Surrogate-model predictions

One N atom in place of a host S atom in the first coordination shell of Mg at a site normally held by Mo in bulk 2H-MoS2 was studied in ML-predicted HSE06 (remark: shallow levels aren't counted), where its thermodynamic 0/-1 level above the valence band equals 0.17 eV.
Within ML-HSE06, Be on Zn's site next to a vacancy of O in wurtzite ZnO is found to have a binding energy of the neutral pair of -0.2 eV.
Within estimated HSE06, Ge on Ti's site next to Li on Ti's site in tetragonal SrTiO3 (remark: shallow levels aren't counted) is found to have a transition level below conduction band (-1/-3) of 2.27 eV.
The F_O substitutional defect in the first coordination shell of Re substituting for La in hexagonal La2O3 (P-3m1) was studied in estimated HSE06, where its charge-conserving binding energy for F_O(+1) + Re_La(-2) → F_O–Re_La(-1) equals 0.52 eV.
A complex of interstitial Fe and a Li_i interstitial in monoclinic HfO2 was studied in surrogate HSE06, where its binding energy of the +4 complex equals -0.48 eV.
Within ML-r2SCAN, Co(i) in the +1 charge state in CdTe (F-43m) (zinc-blende) is found to have a long-range migration barrier of 0.48 eV.
Au on interstitial sites in charge state 0 in diamond was studied in ML-estimated r2SCAN, where its migration barrier equals 4.69 eV.
The Cr_i-Na_i pair in quartz-type GeO2 was studied in ML-predicted HSE06, where its Fermi-level-dependent binding energy at mid-gap equals -0.75 eV.
Within ML-estimated HSE06, O on S's site next to interstitial Be in 2H-WS2 is found to have a binding energy (positive if they attract) (O_S(0) + Be_i(+1) → O_S–Be_i(+1)) of 0.29 eV.
Within ML-predicted HSE06, Te at a site normally held by N paired with a single Mn atom replacing Ga at nearest-neighbour distance in wurtzite GaN (P63mc) is found to have a binding energy evaluated at the conduction band's bottom of 1.02 eV.
Within ML-predicted HSE06 hybrid DFT, the complex formed by a vacant O site and vanadium in an interstitial position in alpha-SnO (P4/nmm) is found to have an association energy for E_F at midgap (positive means attraction) of 0.95 eV.
Within ML-HSE06, Nb substituting for Al paired with Zr on the Al site in wurtzite AlN (remark: shallow levels aren't counted) is found to have a transition level above valence band (+3/+2) of 2.31 eV.
A nearest-neighbor pair of nitrogen on the oxygen site and a Cd_Al substitution in sapphire (Al2O3) was studied in surrogate HSE06, where its binding energy for all-neutral constituents equals 1.25 eV.
The nearest-neighbour configuration of As occupying one B site and the Zn-on-B substitution in cubic BAs (F-43m) was studied in surrogate HSE06, where its binding energy (positive if they attract) (As_B(0) + Zn_B(-1) → As_B–Zn_B(-1)) equals 0.11 eV.
A Se vacancy beside Mg substituting for W in bulk 2H-WSe2 was studied in ML-estimated HSE06 (remark: shallow levels aren't counted), where its ε(0/-1) − E_V equals 0.71 eV.
An extra, interstitial C atom paired with an extra, interstitial Cr atom in 4H-SiC was studied in ML-estimated HSE06 (remark: shallow levels aren't counted), where its 0/-1 level, VBM-referenced equals 2.82 eV.